Surrogate-model predictions

Compound; Space group; System; Functional; Result
α-alumina; -; Vac_O-P_O complex; ML-predicted HSE; complex binding energy (neutral pair from neutral constituents, isolated defects minus complex) 1.8 eV
monoclinic zirconia; #14; H_i-Cu_Zr complex; estimated HSE; complex binding energy (neutral pair from neutral constituents, isolated defects minus complex) 5.01 eV
monoclinic hafnium oxide; -; Cu_i-Ta_Hf complex; ML-estimated HSE; complex binding energy (neutral pair from neutral constituents, isolated defects minus complex) 0.66 eV
4H-silicon carbide; -; Pd_C-B_C complex; surrogate HSE; complex binding energy ((B_C–Pd_C)⁰ from B_C¹⁻ + Pd_C¹⁺, isolated defects minus complex) 0.91 eV